Estimates, from a fitted model

For each compound: ML-estimated bandgap [electron volts]; ML-estimated highest optical mode frequency [cm⁻¹]; ML-estimated Debye θ [K]; ML-estimated formation enthalpy [eV/at.]; ML-estimated bulk modulus [GPa]
Sr<sub>7</sub>NdO<sub>12</sub> | 4.03, 702, 369, -2.71, 90
Ba<sub>3</sub>Hf<sub>2</sub>Se<sub>7</sub> | 1.05, 247, 217, -1.93, 57
Ho<sub>3</sub>Ga<sub>0.99</sub>In<sub>0.01</sub>S<sub>6</sub> | 2.83, 372, 287, -1.98, 78
Ca<sub>3.37</sub>La<sub>0.63</sub>Bi<sub>3</sub> | 0.26, 194, 195, -1.02, 39.8
RbGaTe<sub>2</sub> | 1.70, 226, 146, -0.83, 17.7
Tl<sub>2</sub>CoBr<sub>4</sub> | 2.81, 203, 114, -0.83, 15.4
K<sub>3</sub>MgB<sub>5</sub>O<sub>10</sub> | 5.71, 1452, 448, -2.67, 47.7
Cd(ScO2)2 | 4.60, 636, 486, -3.20, 171
SrHgSnSe4 | 2.06, 248, 171, -0.90, 32.4
Al<sub>0.2</sub>Gd<sub>0.8</sub>BO<sub>3</sub> (R-3c) | 6.45, 1266, 533, -3.34, 159
GeC | 2.58, 772, 741, 0.12, 198
AsSe4B | 1.70, 617, 174, -0.18, 17.7
AgGa<sub>0.74</sub>In<sub>0.26</sub>Te<sub>2</sub> | 1.19, 207, 174, -0.31, 39.0
HZrN | 2.41, 1231, 587, -1.28, 156
Rb3Co2AsSe11 | 1.27, 321, 164, -0.58, 19.6
Zn3In2Te6 | 1.63, 191, 188, -0.50, 33.9
Sn<sub>2</sub>SbS<sub>1.3</sub>Se<sub>0.7</sub>I<sub>3</sub> | 1.56, 270, 145, -0.39, 20.7
Cs<sub>6</sub>Ba<sub>4</sub>Cu<sub>12</sub>Se<sub>13</sub> | 1.90, 207, 193, -1.00, 34.3
Cs<sub>4</sub>CuAs<sub>2</sub>Cl<sub>12</sub> | 1.74, 351, 149, -1.46, 13.9
AgSmGeSe<sub>4</sub> | 1.72, 269, 199, -0.96, 43.6
KLi<sub>2</sub>AgO<sub>2</sub> | 2.85, 616, 309, -1.40, 45.4
Ag<sub>1.66</sub>Cu<sub>1.34</sub>PS<sub>4</sub> (Pmn2<sub>1</sub>) | 2.41, 526, 250, -0.33, 68
Ba0.5Sr0.5Mo6O10 | 0.83, 706, 464, -2.09, 170
MgS0.99F0.01 | 5.53, 251, 545, -1.76, 76
Pb(AuS)2 | 1.65, 340, 120, -0.23, 39.4
CdLiAsS<sub>4</sub> (Pna2<sub>1</sub>) | 2.67, 438, 245, -0.62, 30.4
In<sub>0.96</sub>Ga<sub>0.04</sub>N | 0.99, 602, 392, -0.11, 132
Sr3ZrCr3Te2O18 | 1.83, 882, 372, -2.34, 81
Tl<sub>2</sub>ZnSn<sub>0.51</sub>Si<sub>0.49</sub>S<sub>4</sub> (I-4) | 2.27, 520, 177, -0.64, 29.0
Na<sub>3</sub>Ta<sub>3</sub>(BO<sub>6</sub>)<sub>2</sub> | 4.28, 1303, 459, -2.81, 151
Ge<sub>0.98</sub>Si<sub>0.02</sub>Te (R3m) | 0.67, 163, 211, -0.23, 36.3
CsNb<sub>2</sub>PS<sub>10</sub> | 1.86, 645, 205, -0.83, 17.8